| compound | symmetry | case | theory | remark | result |
|---|---|---|---|---|---|
| a-Si0.57Y0.19Sc0.17Ti0.07O1.82 | - | - | ML-r2SCAN | a learned potential made the glass | energy of formation (E_form) -3.22 eV atom⁻¹ |
| GaCdSbS | Pmm2 | S-site Br, in the growth that favours it most | ML-r2SCAN+rVV10 with HSE06 band edges | further charges may be stable | formation energy ΔE_f with the Fermi level at the center of the bandgap 0.54 eV |
| NbB2(0001) deposited on BaZrO3(100) | - | - | ML-r2SCAN+rVV10 | this method failed a lab check | separation work 1.94 J/m2 |
| Sc2SnS | P21212 | - | ML-HSE06 | - | estimated energy band gap 0.00 eV |
| MoIr3 on a GaN(10-10) substrate | - | - | ML-r2SCAN with HSE06 band edges | this method failed a lab check | n-type SBH 1.24 eV |
| HgMg4S5 | I4/m | - | ML-r2SCAN, quasi-harmonic to first order | - | r²SCAN orientation-averaged coefficient of linear thermal expansion at room temperature 17.4 10⁻⁶/K |
| GaCr3Sc2 | Fm-3m | - | ML-r2SCAN, quasi-harmonic to first order | - | r²SCAN orientation-averaged coefficient of linear thermal expansion at room temperature 12.8 10⁻⁶/K |
| In3Pt2Y | Fm-3m | - | ML-r2SCAN, quasi-harmonic to first order | - | r²SCAN orientation-averaged coefficient of linear thermal expansion at room temperature 12.9 10⁻⁶/K |
| U2ZrSi2Se | Pmmn | - | ML-LDA | - | incompressibility 118 GPa |
| La2Zr2Ir7N6 | F222 | - | ML-PBEsol | - | room-temperature resistivity 56 uOhm cm |
| Gd2Ru2O7 | Fd-3m | neutral Ru vacancy, Ru-rich | ML-r2SCAN | - | defect formation energy 4.42 eV |
| a-B0.48Ta0.45Ba0.07O1.92 | - | - | ML-r2SCAN+rVV10 | a learned potential made the glass | formation energy relative to the pure elements -2.82 eV atom⁻¹ |
| amorphous silicon boron oxynitride (B/(Si+B) = 0.17, N/(N+O) = 0.22) | - | - | ML-r2SCAN+rVV10 | a learned potential made the glass | Young's modulus 86 GPa |
| CrMnTi2 | P2/m | - | ML-r2SCAN | - | estimated energy band gap 0.00 eV |
| junction between In0.3125Al0.3125Ga0.375As0.4375Sb0.5625 and In0.3125Al0.6875As0.4375Sb0.5625, strained to InP (001) | - | - | ML-HSE06 with spin–orbit coupling | this method failed a lab check | conduction band offset ΔE_c (positive if lower in In0.3125Al0.3125Ga0.375As0.4375Sb0.5625) 0.29 eV |
| technetium in tungsten at 600 K | - | - | ML-r2SCAN | - | Gibbs energy of GB segregation -0.63 eV |